About these data: all values are estimated by a machine-learned model of the named method and are neither calculated nor measured. Some random noise has been added.

The ML-predicted HSE06 binding energy (separated minus paired, all defects neutral) for the first-neighbour pair formed by an extra Au atom between lattice sites and the Co_i defect in AlAs is 1.1 eV.
The predicted interfacial dopant segregation energy for an interstitial Ag atom at the buried interface of amorphous ErLaO3-covered Si(001) (remark: an idealized interface; a learned potential made the glass), using ML-predicted r2SCAN, is -1.7 eV.
The predicted interfacial segregation energy (energy at the preferred interface site, taking the semiconductor interior as zero) for interstitial Ag in the interfacial region of ZrSi2 (C49)/Si(110) (remark: an idealized interface), using ML-predicted r2SCAN, is -2.50 eV.
Next is a defect pair in Ga2O3 (C2/m) with S occupying one O site next to Li at a site normally held by Ga, where ML-predicted HSE06 puts the neutral binding energy (referenced to the two isolated neutral defects, positive if pairing is favoured) at 1.3 eV.
In the ML-predicted r2SCAN+rVV10 description of Pt(001) on In2O3(0001) (corundum structure) with N at a dose of 2.5e14 cm^-2 where the two meet (remark: this method failed a lab check: a work of adhesion's change between two substrates), the relaxed work of separation is about 1.3 J/m².
